Values estimated by a neural network (not first-principles results):

With ML-PBEsol, we obtain for MoSbO5(10-17) (R-3m) a surface energy per unit area of 0.3 J/m².
Calculations on I4/mcm W2B(211) on P-3m1 MgO2H2(0001) with ML-r2SCAN+rVV10 with HSE06 band edges (remark: this method failed a lab check) yield an electron Schottky barrier of 3.6 eV.
Calculations on Cs3SiTeHO7 (P-1) with ML-r2SCAN yield a hole effective mass of 18 m_e.
Calculations on a neutral Sr vacancy in SrZnGe (P63/mmc) (Sr-rich) with ML-r2SCAN yield an energy of formation of 3.1 eV.
With ML-r2SCAN, we obtain for the Rh–Cr antisite pair in Rh5Ni2Cr (I4/mmm) (charge: 0) a formation energy of a close antisite pair of 0.0 eV.
Calculations on amorphous Ta0.9La0.1O2.4 on InAs with ML-r2SCAN with hybrid band edges (remark: a learned potential made the glass; this method failed a lab check) yield a conduction band offset (insulator minus the semiconductor) of 2.7 eV.
With ML-r2SCAN+rVV10 with HSE06 band edges, we obtain for BiInO3(100) [Pna21] deposited on YScO3(001) [Pnma] a valence band offset (film relative to the substrate) of 0.5 eV.
With ML-HSE06, we obtain for N12H4O2I2F4 (P-1) a predicted VBM–CBM gap of 3.4 eV.
Calculations on the Y–La antisite pair in YLaO2Se (P21/m) (charge: 0) with ML-r2SCAN yield a formation energy of a close antisite pair of 0.4 eV.
Calculations on the junction between KNbO3 and La0.5Bi0.5Al0.25In0.75O3 on CaZr0.75Ti0.25O3(001) with an ML model of a dielectric-dependent hybrid+SOC (remark: this method failed a lab check) yield a conduction band offset (second layer relative to the first layer) of 1.7 eV.
Calculations on Rh(111)/MoB(112) with ML-r2SCAN+rVV10 (remark: this method failed a lab check) yield an interfacial work of separation of 4.9 J/m².
With ML-r2SCAN, we obtain for AlI3 (C2/m) a formation enthalpy of -0.8 eV/atom.